# Neural-network predictions for materials that may not exist (not calculations)

Formula; Symmetry; Method; Electron effective mass [electron masses]
monoclinic RbNa₂Co₃Cu₃O₆; P2₁; ML-r2SCAN+U; 3.4
trigonal CsNaOsCl₆; P312; ML-r2SCAN+rVV10; 18.7
orthorhombic CsRbNd₄Ag₂S₈; Cmcm; ML-r2SCAN+rVV10; 0.83
Li2YON; P3m1; ML-r2SCAN meta-GGA; 0.83
monoclinic Ca₂LuNbO₆; P2₁/c; ML-r2SCAN meta-GGA; 1.14
Sn4TeSe3; P63; ML-r2SCAN+rVV10; 0.30
Cs2SrVCuF10; P4/mmm; ML-r2SCAN+U; 8.2
triclinic TiCuAg₂HgSbTe₆; P1; ML-r2SCAN+rVV10; 0.89